Within ML-r2SCAN+U+rVV10, hexagonal Ag2TiO3 (P63/mcm) is found to have a volume per atom of 12.8 Å3/atom.